ML estimates for possibly hypothetical materials

Formula; Space group; Functional; Modulus of rigidity (G) [GPa]
Co5AgZn6; Immm; ML-r2SCAN; 59